ML-HSE06 predicts that amorphous silicon tantalum yttrium oxynitride (Si$_{0.65}$Ta$_{0.29}$Y$_{0.06}$O$_{1.538}$N$_{0.385}$) (remark: a learned potential made the glass) has a predicted band gap (tail states included) of 3.7 eV. ML-r2SCAN predicts that F1 Hf1 Ti3 [P$\bar{6}$m2] has a predicted E$_g$ of 0.0 eV.